Rough figures, taken from calculations and perturbed at random.

If approximate r2SCAN is used for Mo migration by the interstitial mechanism in Cu2O (Pn-3m, cuprite, charge +2) (remark: The search reached its limit of time before it had tried every likely hop, so a lower path is likelier than usual), the resulting E_m (3D) is about 0.9 eV.
This section concerns migration of the Sr_{Zr}–Va_{Zr} pair in monoclinic ZrO₂ (-6 charge state) (remark: The guest and the vacancy have formal charges of one sign, so they may repel, and be kept together only by the definition), whose [0 1 0] migration barrier in approximate r2SCAN is 3.42 eV.
In approximate r2SCAN, the [0 1 0] migration barrier associated with helium interstitial migration in orthorhombic YF₃ (neutral) is 0.1 eV.
Note that the approximate HSE06 E_m (3D) for migration of the Ti_{Ca}–Va_{Ca} pair in fluorite-type CaF₂ (neutral) is about 1.45 eV.
In approximate r2SCAN, the migration energy barrier E_m parallel to the (0 0 1) plane associated with chlorine interstitial migration in tetragonal SnO (-1 charge state) is about 0.6 eV.
Using approximate r2SCAN, we find that the [0 1 0] migration barrier for palladium interstitial migration in orthorhombic YF₃ (neutral) is about 0.6 eV.
Within the approximate r2SCAN approximation, the [0 0 1] migration barrier for helium interstitial migration in rutile TiO₂ (neutral) takes the value about 0.5 eV.
Turning to migration of the P_{Si}–Va_{Si} pair in 4H-SiC (+1 charge state) (remark: The program warned of excitonic_instability at the lowest form or on the highest hop, so an electronic state may not be the lowest; At the highest saddle the closed shell isn't the lowest electronic state; If the spin changes on the way, to 2 unpaired electrons, the barrier in r2SCAN could be as low as 5.53 eV; If the spin changes on the way, to 2 unpaired electrons, the barrier in HSE06 could be as low as 6.24 eV), the approximate HSE06 migration energy barrier E_m parallel to the (0 0 1) plane amounts to 7.3 eV.
The approximate r2SCAN value of the migration energy barrier E_m parallel to the (0 0 1) plane for cobalt interstitial migration in rhombohedral LiTaO₃ (+1 charge state, unpaired electrons: 2) is about 1.20 eV.
The approximate r2SCAN number for the migration energy barrier E_m parallel to the (0 0 1) plane of cobalt interstitial migration in GaN (+2 charge state, unpaired electrons: 3) is 0.69 eV.
Estimated migration energy barrier E_m parallel to the (0 0 1) plane for migration of the Fe_{Al}–Va_{Al} pair in AlN (-3 charge state, unpaired electrons: 5) (approximate r2SCAN): 2.3 eV.
Applied to nickel interstitial migration in ordered zinc-blende Si₀.₅Ge₀.₅ (neutral), approximate HSE06 gives the E_m (3D) as 0.91 eV.
Note that the approximate HSE06 E_m (3D) for germanium interstitial migration in ZnSe (neutral) is about 0.51 eV.
Turning to lithium interstitial migration in rutile SnO₂ (+1 charge state), the approximate r2SCAN [0 0 1] migration barrier amounts to 0.4 eV.
Approximate HSE06 | ruthenium interstitial migration in monoclinic ZrO₂ (+1 charge state, unpaired electrons: 1) | migration energy barrier E_m parallel to the (1 0 0) plane | about 3.17 eV
With the approximate r2SCAN functional, the E_m (3D) for fluorine interstitial migration in bixbyite In₂O₃ (-1 charge state) works out to about 1.91 eV.
Note on chromium interstitial migration in ZnSe (+1 charge state, unpaired electrons: 5): E_m (3D) with approximate r2SCAN is about 0.08 eV.
